Machine-learning estimates, not calculations

crystal, space group, case, method, result
HfO2, -, "Cd_Hf + V_Hf complex in charge state -6, monoclinic", ML-estimated r2SCAN, kinetic barrier to long-range diffusion 2.42 eV
TiO2, -, "As on the O site paired with a O vacancy in the -1 charge state, rutile", ML-predicted HSE06, long-range migration barrier 2.65 eV
ZnS, F-43m, "Sr in interstitial configuration with charge +2, zinc-blende", ML-r2SCAN, migration barrier 1.08 eV
Ge, Fd-3m, "Ge-site W with an adjacent Ge vacancy with charge +1, diamond-cubic", estimated HSE06, hopping barrier for long-range diffusion 1.77 eV
SiC, P63mc, "N atom at an interstitial site carrying total charge +1, 4H", ML-r2SCAN, migration barrier 2.56 eV
ZrO2, -, "Cd on the Zr site paired with a Zr vacancy carrying total charge -6, tetragonal", ML-r2SCAN, hopping barrier for long-range diffusion 2.59 eV